At the ML-DFT-r2SCAN level, Ag2ZnSe2 (#96) shows a hole mass of 0.9 m_e.
At the ML-r2SCAN+rVV10 level, the (130) face of Rh4ZnTe3 (#63) shows a surface energy of 0.9 J/m2.
At the ML-DFT-r2SCAN level, the Re impurity in Cu at T = 450 K shows a free energy of segregation to grain boundaries of -0.3 eV.
According to ML-DFT-r2SCAN, non-crystalline Zr20.1Ta11.3O68.6 (remark: a learned potential made the glass) has a formation energy of -3.0 eV/atom.
According to ML-DFT-r2SCAN, Nb2NiIr (#123) has a bulk modulus of 242 GPa.
According to ML-r2SCAN+rVV10, double-layer WO3 (remark: this method failed a lab check) has a work of separation of 0.42 J/m².
According to ML-r2SCAN+rVV10 with HSE06 band edges, CaO(100) [Fm-3m] deposited on K2HgO2(001) [I4/mmm] has a valence offset (film less substrate) of 0.4 eV.
According to ML-r2SCANh, UTeO6 (#148) has an electronic permittivity of 4.5.
According to ML-r2SCAN+rVV10, Ga6Ag2Te10Se3S (#10) has a shear modulus of 14 GPa.
At the ML-DFT-r2SCAN level, strontium tungsten oxide (#115) shows a shear modulus of 23 GPa.
At the ML-DFT-HSE06 level, Ba(O2)5 (#123) shows an estimated band gap of 0.7 eV.
According to ML-r2SCAN+rVV10 with HSE06 band edges, RbLaO2(0001) [R-3m] deposited on RbHoS2(11-20) [R-3m] (remark: 4f levels left out) has a valence offset (film less substrate) of 1.9 eV.